The ML-estimated Debye θ of BaFeAs2O7 at room temperature is 360 K.
The ML-estimated refractive index exhibited by Tl2GeF6 is 1.6.